Surrogate-model predictions for real and hypothetical materials (not first-principles results)

ML-r²SCAN run on a-ZrO₂/crystalline Mo₃Mg interface, interfacial oxygen 2 nm⁻² (remark: a learned potential made the glass) finished: unrelaxed interfacial separation energy per unit area = 3.05 J m-2